Crystal  Method  Remark  Density [g cm⁻³]
amorphous GeTeSeS (atomic ratio Ge:Te:Se:S = 32:14:49:5)  ML-r2SCAN+rVV10  a learned potential made the glass  4.4
amorphous B53Si35Ga12 oxide  ML-r2SCAN+rVV10  a learned potential made the glass  2.3
amorphous Hf–Al–O–N (31 at.% Hf, 7.7 at.% Al, 36.8 at.% O and 24.5 at.% N)  ML-r2SCAN+rVV10  a learned potential made the glass  9.0
amorphous Ge5Se74Te21  ML-r2SCAN+rVV10  a learned potential made the glass  4.6
amorphous Zr42Ta30Mg28 oxide  ML-r2SCAN+rVV10  a learned potential made the glass  6.0
amorphous Co61P20Nb19  ML-r2SCAN meta-GGA  a learned potential made the glass  8.2
amorphous Si–La–O–N (21 at.% Si, 19.4 at.% La, 36.3 at.% O and 23.2 at.% N)  ML-r2SCAN+rVV10  a learned potential made the glass  4.9
amorphous Fe58Co30B12  ML-r2SCAN meta-GGA  a learned potential made the glass  7.8